However they are worded, all statements below give machine-learned estimates of the named method's results, not calculations or measurements. Some random noise has been added.

Density functional theory with ML-HSE06 puts the incremental interstitial binding energy for the Nb interstitial bound to a monovacancy with one Te substituted in its first shell in α-Ge (remark: all defects neutral) at 2.45 eV.
Note that the ML-r2SCAN+rVV10 interfacial work of separation (both surfaces relaxed, impurity retained by the one that binds it more strongly) for wurtzite-structured BeO(10-10) covered first with Cl impurities at 1.0e15 cm⁻² and then with Pd(111) (remark: this method failed a lab check: a work of adhesion's change between two substrates) is 0.4 J/m^2.
For a system consisting of an interface holding 6.5e14 F atoms per square centimetre between Ta(110) and molybdenum disilicide-structured MoSi2(001) (remark: not checked against measurements), the ML-r2SCAN work of separation is 0.7 J/m^2.
This section concerns an interstitial Co atom neighboring a Cd-on-Si substitution in zinc-blende Si0.5Ge0.5 (an ordered alloy), whose pair binding energy for neutral pair from neutral constituents (positive means attraction) in ML-HSE06 is 2.0 eV.
For rock salt-structured TiN(001) covered first with an amount of S equivalent to 0.42 ML and then with Au(111) (remark: not checked against measurements), the interfacial work of separation at the ML-r2SCAN level of theory is 0.89 J/m^2.
The ML-r2SCAN best-site segregation energy (interface minus semiconductor interior) for the Ru_i defect at the interface of LaC2 on Si(001) (remark: an idealized interface) is -1.8 eV.
For the Bi_S-Sb_Zn complex in zinc-blende ZnS, the ML-HSE06 binding energy (neutral pair from neutral constituents, positive = bound) is 3.6 eV.
The entry for P replacing O next to the C interstitial (P_O–C_i) in α-quartz GeO2 (No. 152) records the ML-HSE06 complex binding energy (energy cost of separating the pair) for neutral pair from neutral constituents as 2.3 eV.
